Predictions of a model fitted to DFT for known or invented materials.

Compound	Space group	Theory	Hole density-of-states effective mass [m₀]
C5H4N2O4Zr	P21/c	ML-r²SCAN+rVV10	5.7
Cu3Ti(BiO4)2	C2/m	ML-r²SCAN	3.69
CaCdSe2	P4/nmm	ML-r²SCAN+rVV10	1.99
Ba2MgCdO8	I41/a	ML-r²SCAN	9.0
C15H12Cl2N2	P-1	ML-r²SCAN+rVV10	8.0
Fe2Ge3Sn(PO4)6	P1	ML-r²SCAN+U	17.0
KMgMnF6	Cccm	ML-r²SCAN+U	11.3
Ni7O10	P-3m1	ML-r²SCAN+U	4.3
As22H30N12NiO8	P-1	ML-r²SCAN+rVV10	5.5
ordered Sr0.5Ca0.5BiF5	C2/c	ML-r²SCAN	5.6
C18H12SCu2Li4O2	Ama2	ML-r²SCAN+rVV10	6.0
Rb3La2F9	P63/mmc	ML-r²SCAN+rVV10	12.7
Ba2CeMgSe5	Cmc21	ML-r²SCAN	2.59
Sr3CaMgAs3S12F	P1	ML-r²SCAN	3.40
ordered YTe0.5Se2.5	Cmcm	ML-r²SCAN+rVV10	1.69
CsKPdS2	Imm2	ML-r²SCAN+rVV10	2.57
K2Mg3GeSb4	C222	ML-r²SCAN+rVV10	1.03
FrCrW2O8	P-3m1	ML-r²SCAN+U	8.2
InHfSbS5	C2/m	ML-r²SCAN+rVV10	1.53
C7H11O15S2Sc3	P-1	ML-r²SCAN+rVV10	10.8
Mg3Zr2SnN6	C2/m	ML-r²SCAN	1.79
Co2GaO2(BO3)	Pbam	ML-r²SCAN+U	7.0
Si14H18O10Te2	R-3	ML-r²SCAN+rVV10	6.4
Ta3NbMo4Rh4O28	P1	ML-r²SCAN+rVV10	6.3
TaW17TcS35	Cm	ML-r²SCAN+rVV10	1.36
C16H20NiO10	P-1	ML-r²SCAN+rVV10	7.0
BaSr3AcBeAsO5	P-1	ML-r²SCAN+rVV10	2.19
MnH14C20NO2	P1	ML-r²SCAN+rVV10	15.1
Ba2BiAmO6	I4/mmm	ML-r²SCAN	2.33
Ca2MgN2	Cmc21	ML-r²SCAN	3.01
Cs2Ni3F8	C2/m	ML-r²SCAN	10.8
BiAl(CO3)2	R-3	ML-r²SCAN	5.0